Q: What does ML-r2SCAN meta-GGA give for Pt8As (I4/mmm, No. 139)?
A: The plasma frequency along the direction where it is highest is 5.24 eV.

Task: estimate the ML-r2SCAN meta-GGA result for Ta3V2B6 (Cmmm, No. 65).
Answer: plasma frequency along the direction where it is highest 4.93 eV

Task: estimate the ML-r2SCAN meta-GGA result for La6Zn3CuAs3Au5 (P4mm, No. 99).
Answer: plasma frequency along the direction where it is highest 3.32 eV

Q: What does ML-r2SCAN meta-GGA give for Zr7Ta8GaC16 (P-1, No. 2)?
A: The plasma frequency along the direction where it is highest is 4.91 eV.

Task: estimate the ML-r2SCAN meta-GGA result for Mn6AlIn6Co6Ir2 (I-4, No. 82).
Answer: plasma frequency along the direction where it is highest 3.08 eV

Q: What does ML-r2SCAN meta-GGA give for La3Sn8B2Ru8Pt3 (Ima2, No. 46)?
A: The plasma frequency along the direction where it is highest is 2.55 eV.

Task: estimate the ML-r2SCAN meta-GGA result for Zr2NiPdCo2Ga2 (P-4m2, No. 115).
Answer: plasma frequency along the direction where it is highest 3.10 eV

Q: What does ML-r2SCAN meta-GGA give for NbCoZn (Pnma, No. 62)?
A: The plasma frequency along the direction where it is highest is 3.02 eV.

Q: What does ML-r2SCAN meta-GGA give for La8CoPd2 (C2221, No. 20)?
A: The plasma frequency along the direction where it is highest is 2.00 eV.

Task: estimate the ML-r2SCAN meta-GGA result for Pt6PdSn (P4/mmm, No. 123).
Answer: plasma frequency along the direction where it is highest 5.11 eV

Q: What does ML-r2SCAN meta-GGA give for NiHf2N2 (I4/mmm)?
A: The plasma frequency along the direction where it is highest is 5.57 eV.

Task: estimate the ML-r2SCAN meta-GGA result for ZrRhZn2 (Pmmn, No. 59).
Answer: plasma frequency along the direction where it is highest 4.63 eV

Task: estimate the ML-r2SCAN meta-GGA result for LaCu2GaSn (P4/nmm, No. 129).
Answer: plasma frequency along the direction where it is highest 5.15 eV

Task: estimate the ML-r2SCAN meta-GGA result for BaMg2In (Pmmn, No. 59).
Answer: plasma frequency along the direction where it is highest 3.41 eV

Task: estimate the ML-r2SCAN meta-GGA result for InMg3 (P63/mmc, No. 194).
Answer: plasma frequency along the direction where it is highest 7.12 eV

Task: estimate the ML-r2SCAN meta-GGA result for Mn3CoAl4 (P4/mmm, No. 123).
Answer: plasma frequency along the direction where it is highest 4.04 eV